Neural-network predictions for materials that may not exist

ML-r²SCAN+rVV10 with HSE06 band edges run on cubic ZnAl2O4(110)/cubic Cu2O(110) interface finished: valence offset (film less substrate) = -2.84 eV
ML-r²SCAN+rVV10 with HSE06 band edges run on F-43m ScPdSb(110) on Fm-3m LiF(100) finished: valence offset (film less substrate) = 6.82 eV
ML-r²SCAN+rVV10 with HSE06 band edges run on P42/mnm ZnF2(101) on I-42d CuInSe2(101), fit 2 finished: valence offset (film less substrate) = -4.04 eV
ML-r²SCAN+rVV10 with HSE06 band edges run on cubic CdS(110)/tetragonal ZrO2(001) interface finished: valence offset (film less substrate) = 2.04 eV
ML-r²SCAN+rVV10 with HSE06 band edges run on cubic GaP(100)/hexagonal MoTe2(0001) interface finished: valence offset (film less substrate) = 0.39 eV
ML-r²SCAN+rVV10 with HSE06 band edges run on 4H SiC(0001)A/cubic NiO(100) interface finished: valence offset (film less substrate) = 0.92 eV
ML-r²SCAN+rVV10 with HSE06 band edges run on tetragonal AgInSe2(110)/cubic CdTe(110) interface finished: valence offset (film less substrate) = -0.11 eV
ML-r²SCAN+rVV10 with HSE06 band edges run on R-3m Bi2GeTe4(0001) on Fd-3m ZnGa2O4(100) finished: valence offset (film less substrate) = 3.38 eV